# Values estimated by a neural network for real and hypothetical materials (not first-principles results)

| compound | symmetry | theory | formation energy [eV/atom] |
|---|---|---|---|
| Sr2Zn6Ag12Sn | P31m | ML-r2SCAN | -0.11 |
| Ca3 Ga2 Mn1 S13 Sn3 | #33 | ML-HSE06 | -1.09 |
| Zr4NiSi4 | C2/m | ML-r2SCAN | -0.95 |
| O7 W1 Zr2 | #7 | ML-r2SCAN+rVV10 | -3.16 |